Rough figures, taken from calculations and perturbed at random

| compound | symmetry | case | method | remark | result |
|---|---|---|---|---|---|
| monoclinic HfO2 | P21/c | single W atom replacing Hf adjacent to one Mg atom in place of a host Hf atom | approximate HSE06 | the host may rearrange around Mg_Hf–W_Hf(+2) | ε(+2/0) above the valence band maximum 1.32 eV |
| alpha-Al2O3 | - | Cl on O's site next to Zr on Al's site | approximate HSE06 | Cl_O–Zr_Al(-1) has rearranged away from the named sites; the host may rearrange around Cl_O–Zr_Al(-1) | thermodynamic charge transition level (0/-1) from the valence band 7.43 eV |